Estimated by a model fitted to DFT

lead sulfide (100)/SrSi6N8(100) stack / ML-r2SCAN+rVV10 / work of separation: 1.33 J/m²
P21/c MoO2(100) on P63/mmc Zr(10-10) / ML-r2SCAN+rVV10 / work of separation: 3.69 J/m²
CuZn(110)–dititanium nitride (111) interface / ML-r2SCAN+rVV10 (remark: this method has passed no lab check, and failed one on pairs that react) / work of separation: 2.56 J/m²
Pm-3m PrCd(110) on F-43m GaAs(100) / ML-r2SCAN+rVV10 (remark: this method failed a lab check: work of separation) / work of separation: 1.96 J/m²